crystal, functional, electron barrier [eV]
Sb(0001) on GaPO4(01−12) (berlinite structure), ML-r2SCAN+rVV10 with HSE06 band edges, 2.2
yttrium disilicate (110) with a cadmium(0001) overlayer, ML-r2SCAN+rVV10 with HSE06 band edges, 2.4